{"compound": "Zn4SiGe3O12", "space_group": "#1", "method": "ML-DFT-r2SCAN", "estimated VBM–CBM gap [eV]": 3.1}
{"compound": "BaMg5Cu2Pt5", "space_group": "#12", "method": "ML-DFT-r2SCAN", "estimated VBM–CBM gap [eV]": 0.0}
{"compound": "Bi2ZnTe4", "space_group": "#166", "method": "ML-r2SCAN+rVV10", "estimated VBM–CBM gap [eV]": 0.6}
{"compound": "V3AsN", "space_group": "Cmcm", "method": "ML-DFT-r2SCAN", "estimated VBM–CBM gap [eV]": 0.0}
{"compound": "BiSb(PO4)2", "space_group": "#6", "method": "ML-r2SCAN+rVV10", "estimated VBM–CBM gap [eV]": 4.1}
{"compound": "AuCOCl", "space_group": "#63", "method": "ML-r2SCAN+rVV10", "estimated VBM–CBM gap [eV]": 2.2}
{"compound": "In2Ga5SiP", "space_group": "#162", "method": "ML-DFT-r2SCAN", "estimated VBM–CBM gap [eV]": 0.0}
{"compound": "Pr2Ni2Ge5N4O11", "space_group": "#152", "method": "ML-DFT-r2SCAN", "remark": "4f levels left out", "estimated VBM–CBM gap [eV]": 1.5}
{"compound": "Ga17O24(AsO4)", "space_group": "#146", "method": "ML-DFT-r2SCAN", "estimated VBM–CBM gap [eV]": 2.8}
{"compound": "Ba2Sr2Ca", "space_group": "#71", "method": "ML-DFT-r2SCAN", "estimated VBM–CBM gap [eV]": 0.0}
{"compound": "Ta9TiPt2C12", "space_group": "#173", "method": "ML-DFT-r2SCAN", "estimated VBM–CBM gap [eV]": 0.0}
{"compound": "CoS", "space_group": "#59", "method": "ML-r2SCAN+rVV10", "estimated VBM–CBM gap [eV]": 0.0}
{"compound": "NbFeRhCo", "space_group": "#216", "method": "ML-DFT-r2SCAN", "estimated VBM–CBM gap [eV]": 0.0}
{"compound": "Sc2CoIn", "space_group": "#123", "method": "ML-DFT-r2SCAN", "estimated VBM–CBM gap [eV]": 0.0}
{"compound": "MgAmSi2O6", "space_group": "#15", "method": "ML-DFT-r2SCAN", "estimated VBM–CBM gap [eV]": 0.4}
{"compound": "C7H18N2", "space_group": "#36", "method": "ML-r2SCAN+rVV10", "estimated VBM–CBM gap [eV]": 4.9}
{"compound": "Ti3Ru3As2P", "space_group": "P-6", "method": "ML-r2SCAN+rVV10", "estimated VBM–CBM gap [eV]": 0.0}
{"compound": "Sr3SnOSe4", "space_group": "#62", "method": "ML-DFT-r2SCAN", "estimated VBM–CBM gap [eV]": 2.2}
{"compound": "KNaLaNbO5", "space_group": "#129", "method": "ML-DFT-r2SCAN", "estimated VBM–CBM gap [eV]": 3.9}
{"compound": "GeN4Te7", "space_group": "#164", "method": "ML-r2SCAN+D4", "estimated VBM–CBM gap [eV]": 0.0}
{"compound": "SiNi2Al5", "space_group": "#139", "method": "ML-DFT-PBEsol", "estimated VBM–CBM gap [eV]": 0.0}
{"compound": "La6FeCu2", "space_group": "#14", "method": "ML-DFT-r2SCAN", "estimated VBM–CBM gap [eV]": 0.0}
{"compound": "RbPb4(AsO4)3", "space_group": "#136", "method": "ML-r2SCAN+rVV10", "estimated VBM–CBM gap [eV]": 3.5}
{"compound": "Ca2MgSb2", "space_group": "Cmmm", "method": "ML-r2SCAN+rVV10", "estimated VBM–CBM gap [eV]": 0.2}